Neural-network predictions for possibly hypothetical materials (not first-principles results):

Crystal	Symmetry	Method	Static permittivity
C5H12ZnBrAs2S	No. 2	ML-r²SCAN and r²SCAN+rVV10	4.55
Cs3 In1 Mg1 Sn3	No. 11	ML-r2SCAN	13.2
Bi2 Co1 Ga1 O6	No. 146	ML-r²SCAN+U, with HSE06's ε∞	36.9
CsBa2HfO4F	I4/mcm	ML-r2SCAN	13.4
KBiFeTaO6	R3	ML-r²SCAN+U, with HSE06's ε∞	35.3
Au1 Na1 Se2	No. 63	ML-r2SCAN	14.6
ordered Mg0.9375Zn0.0625S	No. 111	ML-r²SCAN and r²SCAN+rVV10	6.38
Li1 Ra1 S3 Y1	No. 62	ML-r2SCAN	13.6
KLiGeO3	Pna21	ML-r2SCAN	7.5
I1 O3 Rb1	No. 31	ML-r2SCAN	7.3
Ag1 K2 Sb1	No. 167	ML-r²SCAN and r²SCAN+rVV10	9.6
Ba3 Cd1 Np2 O9	No. 164	ML-r2SCAN	25.2